# Machine-learning estimates

Compound	Symmetry	System	Functional	Remark	Result
Cu2CdGeS4	Pmn21, #31	neutral sulfur vacancy defect (Vac_S), in the sulfur-rich limit	ML-DFT-r2SCAN	-	ΔEf 2.12 eV
Sr6In6Cu2Sn	P4/mmm	-	ML-DFT-r2SCAN	-	G 21.1 GPa
Zr12Fe12Co2W	P4/mmm, #123	-	ML-DFT-r2SCAN	-	predicted band-gap energy 0.00 eV
Rh5Ge2Si	Pbam, #55	-	ML-DFT-r2SCAN	-	G 74 GPa
K2Mg3Pu2	Ibam	-	ML-r²SCANh	-	ΔEf 0.09 eV atom⁻¹
a-SiO2/a-HfO2 (oxide layer: 75% V + 25% Gd)	-	-	ML-DFT-r2SCAN	a learned potential made the glass; this method failed a lab check; the HfO2 is largely crystalline	threshold voltage shift ΔVth -0.240 V
N solute in Ir at 550 K	-	-	ML-DFT-r2SCAN	-	segregation free energy at grain boundaries (ΔF_seg) -1.19 eV
BaP10	Cmc21, #36	carbon incorporated on the phosphorus sublattice (C_P)	ML-DD-RSH-CAM	further charges may be stable	(0/-) thermodynamic transition level above the valence band edge 0.79 eV
junction between PbZrO3 and Sr0.5Ba0.5Hf0.75Sn0.25O3, pseudomorphic on SrZrO3(001)	-	-	an ML model of a dielectric-dependent hybrid+SOC	this method failed a lab check	valence band lineup (PbZrO3 measured from Sr0.5Ba0.5Hf0.75Sn0.25O3) 1.29 eV
amorphous Ni65Al35 oxide	-	-	ML-DFT-r2SCAN	a learned potential made the glass	static k value 10.8
MgSc2S4(301) slab	Imma, #74	from the bulk band edges	ML-DFT-HSE06	-	ionization energy 6.52 eV
Be2V3O9	Ima2, #46	-	ML-r²SCAN+U+rVV10	-	G 44.2 GPa
Ca3W2O9	C2/c, #15	-	ML-HSE06 with spin-orbit coupling where it matters, over all directions	-	conduction-band effective mass 1.36 mₑ
(PO)2(TeO3)3	P21/c, #14	-	ML-DFT-r2SCAN	-	conduction-band effective mass 2.39 mₑ
crystalline Pt3Mo on amorphous ZrO2	-	-	ML-DFT-r2SCAN	a learned potential made the glass	unrelaxed work of separation 2.38 J/m2
B8H4F3N	P21/c	N vacancy	ML-DFT-HSE06	further charges may be stable	(0/-) thermodynamic transition level above the valence band edge 3.95 eV
NaLiMnS2	I-4m2, #119	-	ML-DFT-r2SCAN	-	effective hole mass 2.03 mₑ
Hf6PtC4(201) slab	C2/m, #12	-	ML-DFT-r2SCAN	-	Ead of F using r²SCAN -2.91 eV
monolayer MoSSe (Se side down) on Rh(100)	-	-	ML-r²SCAN+rVV10 with HSE06 band edges	this method failed a lab check	Schottky barrier height for electrons 1.04 eV
Ru2B3(10-12) [P63/mmc] on a CeO2(111) [Fm-3m] substrate	-	-	ML-r²SCAN+rVV10 with HSE06 band edges	this method failed a lab check	Schottky barrier height for electrons 0.81 eV
Ni5Ga3 contact to BAs(001)	-	-	ML-DFT-r2SCAN	-	interface energy 1.02 J/m2
amorphous As34Sb15Ge7Te27Se17	-	-	ML-DFT-HSE06	a learned potential made the glass	predicted band gap (tail states excluded) 1.53 eV
Ba2BeSi2O7	P-421m, #113	-	ML-DFT-r2SCAN	-	bulk modulus B 104 GPa
amorphous Si0.84Ti0.16O1.06N0.62	-	-	ML-DFT-HSE06	a learned potential made the glass	predicted gap with tail states 3.03 eV
junction between ZnS and GaPSb (Sb fraction 0.0625), pseudomorphic on GaP(110)	-	-	ML-HSE06+SOC	this method failed a lab check	valence band lineup (ZnS measured from GaP0.9375Sb0.0625) -1.38 eV
C10H10N4O	P-1, #2	-	ML-r²SCAN+rVV10	-	conduction-band effective mass 5.9 mₑ
amorphous SiO2–Nb2O5–TiO2 (56.1 mol% SiO2, 17 mol% Nb2O5, 26.9 mol% TiO2)	-	-	ML-r²SCAN+rVV10	a learned potential made the glass	Young's modulus 66 GPa
MgCrO4	C2/m, #12	-	ML-DFT-HSE06	-	clamped-ion dielectric permittivity ε(∞) 3.25
amorphous Sb45Te36Se19	-	-	ML-r²SCAN+rVV10	a learned potential made the glass	mass density (ρ) 5.71 g/cm3
Ca2Zn3(101) slab	Fdd2, #43	-	ML-DFT-PBEsol	-	surface energy γ 0.81 J/m2
Co3Ge2	R-3m, #166	-	ML-DFT-r2SCAN	-	bulk modulus B 152 GPa
TiNi2As2	P-3m1, #164	-	ML-r²SCAN+rVV10	-	ΔEf -0.58 eV atom⁻¹